Machine-learning estimates, not calculations

PdAs2(100) [Pa-3]/InP(110) [F-43m] junction by ML-r2SCAN+rVV10 (remark: this method failed a lab check: work of separation) → work of separation 1.24 J/m²
Pbcn V2C(110) on Fm-3m Ag(111) by ML-r2SCAN+rVV10 → work of separation 2.9 J/m²
Zr(0001) [P63/mmc]/CuAu(001) [P4/mmm] junction by ML-r2SCAN+rVV10 → work of separation 3.97 J/m²
ZnGeAs2(110) [I-42d]/Rb2O(110) [Fm-3m] junction by ML-r2SCAN+rVV10 → work of separation 1.21 J/m²